Learned estimates of DFT results for materials that may not exist.

According to ML-DFT (r2SCAN), TiTa2Y4La7N14 (space group P2/m, No. 10) has a plasma energy of 3.52 eV. At the ML-DFT (r2SCAN) level, V3Ta4B4C4 (space group Immm, No. 71) shows a plasma energy of 3.91 eV. According to ML-DFT (r2SCAN), Pt4Si (space group R-3m, No. 166) has a plasma energy of 6.84 eV. At the ML-DFT (r2SCAN) level, NiCuY2 (space group Amm2, No. 38) shows a plasma energy of 4.09 eV.